Properties predicted by machine learning:

ML-r2SCAN+rVV10 with HSE06 band edges run on WSe2 monolayer supported on MoSi2(110) (remark: this method failed a lab check) finished: n-type SBH = 0.6 eV
ML-r2SCAN+rVV10 with HSE06 band edges run on antimonene monolayer supported on MoSi2(110) (remark: this method failed a lab check) finished: n-type SBH = 0.7 eV
ML-r2SCAN+rVV10 with HSE06 band edges run on monolayer ZrNCl on VSe2 (remark: this method failed a lab check) finished: n-type SBH = 0.6 eV
ML-r2SCAN+rVV10 with HSE06 band edges run on monolayer α-In2Se3 (tetrahedral In down) on As(01-12) (remark: this method failed a lab check) finished: n-type SBH = 0.5 eV
ML-r2SCAN+rVV10 with HSE06 band edges run on WSSe monolayer (S side down) supported on AuAl2(111) (remark: this method failed a lab check) finished: n-type SBH = 0.4 eV
ML-r2SCAN+rVV10 with HSE06 band edges run on SnSe monolayer supported on NbS2 (remark: this method failed a lab check) finished: n-type SBH = 1.5 eV
ML-r2SCAN+rVV10 with HSE06 band edges run on GeS monolayer supported on ZrSiSe (remark: this method failed a lab check) finished: n-type SBH = 1.7 eV
ML-r2SCAN+rVV10 with HSE06 band edges run on phosphorene monolayer supported on Pt(100) (remark: this method failed a lab check) finished: n-type SBH = 0.3 eV
ML-r2SCAN+rVV10 with HSE06 band edges run on ZrS3 monolayer supported on VS2 (remark: this method failed a lab check) finished: n-type SBH = 0.9 eV
ML-r2SCAN+rVV10 with HSE06 band edges run on MoSi2N4 monolayer supported on ZrSiS (remark: this method failed a lab check) finished: n-type SBH = 1.3 eV
ML-r2SCAN+rVV10 with HSE06 band edges run on monolayer α-In2Se3 (tetrahedral In down) on MoSi2(110) (remark: this method failed a lab check) finished: n-type SBH = 0.1 eV
ML-r2SCAN+rVV10 with HSE06 band edges run on monolayer BiOI on In(101) (remark: this method failed a lab check) finished: n-type SBH = -0.4 eV
ML-r2SCAN+rVV10 with HSE06 band edges run on monolayer phosphorene on MoSi2(110) (remark: this method failed a lab check) finished: n-type SBH = 0.5 eV
ML-r2SCAN+rVV10 with HSE06 band edges run on PdS2 monolayer supported on VSe2 (remark: this method failed a lab check) finished: n-type SBH = 1.2 eV
ML-r2SCAN+rVV10 with HSE06 band edges run on Bi2Te3 monolayer supported on ZrC(100) (remark: this method failed a lab check) finished: n-type SBH = -0.8 eV
ML-r2SCAN+rVV10 with HSE06 band edges run on HfS2 monolayer supported on HfTe2 (remark: this method failed a lab check) finished: n-type SBH = 0.3 eV
ML-r2SCAN+rVV10 with HSE06 band edges run on HfSe2 monolayer supported on Tl(10-10) (remark: this method failed a lab check) finished: n-type SBH = 0.2 eV
ML-r2SCAN+rVV10 with HSE06 band edges run on α-In2Se3 monolayer (tetrahedral In down) supported on TiC(100) (remark: this method failed a lab check) finished: n-type SBH = 0.6 eV
ML-r2SCAN+rVV10 with HSE06 band edges run on ZrSe3 monolayer supported on NbS2 (remark: this method failed a lab check) finished: n-type SBH = 1.1 eV
ML-r2SCAN+rVV10 with HSE06 band edges run on GeS monolayer supported on Sb(01-12) (remark: this method failed a lab check) finished: n-type SBH = 1.1 eV
ML-r2SCAN+rVV10 with HSE06 band edges run on monolayer WSi2N4 on In(101) (remark: this method failed a lab check) finished: n-type SBH = 0.8 eV
ML-r2SCAN+rVV10 with HSE06 band edges run on PbI2 monolayer supported on Ti3C2Cl2 (remark: this method failed a lab check) finished: n-type SBH = 0.4 eV
ML-r2SCAN+rVV10 with HSE06 band edges run on monolayer BiOI on As(0001) (remark: this method failed a lab check) finished: n-type SBH = -0.2 eV
ML-r2SCAN+rVV10 with HSE06 band edges run on WSe2 monolayer supported on Cu(100) (remark: this method failed a lab check) finished: n-type SBH = 0.7 eV
ML-r2SCAN+rVV10 with HSE06 band edges run on MoSSe monolayer (S side down) supported on Ti2CCl2 (remark: this method failed a lab check) finished: n-type SBH = 0.4 eV
ML-r2SCAN+rVV10 with HSE06 band edges run on PdSe2 monolayer supported on Rh(111) (remark: this method failed a lab check) finished: n-type SBH = 1.0 eV
ML-r2SCAN+rVV10 with HSE06 band edges run on monolayer Bi2Te3 on Ru(0001) (remark: this method failed a lab check) finished: n-type SBH = -0.7 eV
ML-r2SCAN+rVV10 with HSE06 band edges run on monolayer PdS2 on PtTe (remark: this method failed a lab check) finished: n-type SBH = 0.8 eV
ML-r2SCAN+rVV10 with HSE06 band edges run on MoSi2N4 monolayer supported on Ag(111) (remark: this method failed a lab check) finished: n-type SBH = 0.1 eV
ML-r2SCAN+rVV10 with HSE06 band edges run on monolayer SnSe on Zn(10-10) (remark: this method failed a lab check) finished: n-type SBH = 0.7 eV
ML-r2SCAN+rVV10 with HSE06 band edges run on monolayer Bi2Se3 on Cu(110) (remark: this method failed a lab check) finished: n-type SBH = -0.8 eV
ML-r2SCAN+rVV10 with HSE06 band edges run on GeSe monolayer supported on Sb(01-12) (remark: this method failed a lab check) finished: n-type SBH = 1.0 eV